Output of a DFT surrogate for real and hypothetical materials (not first-principles results).

Calculations on AsClMnS2 [Pnma] with ML-r2SCAN meta-GGA (remark: without LO-TO splitting) yield a maximum zone-center phonon frequency (no LO-TO splitting) of 389 cm⁻¹.
With ML-r2SCAN meta-GGA, we obtain for N4Th3 [I-43d] (remark: without LO-TO splitting) a maximum zone-center phonon frequency (no LO-TO splitting) of 536 cm⁻¹.
Calculations on C12H14N2O3S [P-1] with ML-r2SCAN+rVV10 (remark: without LO-TO splitting) yield a maximum zone-center phonon frequency (no LO-TO splitting) of 3235 cm⁻¹.
Calculations on As4Ca3Si2 [P2_1/c] with ML-r2SCAN meta-GGA (remark: without LO-TO splitting) yield a maximum zone-center phonon frequency (no LO-TO splitting) of 475 cm⁻¹.
Calculations on CaNb3Te6 [Pmma] with ML-r2SCAN meta-GGA (remark: without LO-TO splitting) yield a maximum zone-center phonon frequency (no LO-TO splitting) of 249 cm⁻¹.
Calculations on Al2FeS4 [I-4] with ML-r2SCAN meta-GGA (remark: without LO-TO splitting) yield a maximum zone-center phonon frequency (no LO-TO splitting) of 445 cm⁻¹.
Calculations on HfLa2N2O4Se [P2_1/c] with ML-r2SCAN meta-GGA (remark: without LO-TO splitting) yield a maximum zone-center phonon frequency (no LO-TO splitting) of 906 cm⁻¹.
Calculations on SiTe4Zr [Cmc2_1] with ML-r2SCAN meta-GGA (remark: without LO-TO splitting) yield a maximum zone-center phonon frequency (no LO-TO splitting) of 333 cm⁻¹.